Estimates, from a fitted model

compound | ML-estimated melting point [kelvin]
lead(IV) sulfide: 1021
HfAlTe: 1763
InS2: 1121
Hf11Al10: 2052
Sr4Hf3O10: 2739
Gd2Mg3As4S16: 1014
Cs4Sb3Te9: 729
AlZnGaS4: 1477
CeAs2: 1719
lead(IV) iodide: 518
Nd3Ta2S2N5: 2072
InCuGe2Te6: 810
NaCdF3: 1107
Fe3Sb: 1289
Y0.95In0.05O0.7H1.6: 1425
YbPb2: 1107